* HgK₃Ge₂Sb (P4̄2m, no. 111): ML-HSE06 sub-bandgap reflectance 0.25
* SrCaF4 (Cmc21): ML-HSE06 sub-bandgap reflectance 0.033
* NaInCl₄ (sodium tetrachloroindate) (P2₁2₁2₁, no. 19): ML-r2SCAN and r2SCAN+rVV10 sub-bandgap reflectance 0.063
* ZnSrBaAs₂ (Cmc2₁, no. 36): ML-r2SCAN and r2SCAN+rVV10 sub-bandgap reflectance 0.26
* MgMnScO4 (Cm): ML-r2SCAN+U and HSE06 sub-bandgap reflectance 0.11
* CrLaSr₃S₆ (R3̄c, no. 167): ML-HSE06 sub-bandgap reflectance 0.16
* GaYSeO₆ (P3̄1c, no. 163): ML-r2SCAN sub-bandgap reflectance 0.10
* GdFrS₂ (R3̄m, no. 166): ML-r2SCAN+rVV10 and HSE06 sub-bandgap reflectance 0.14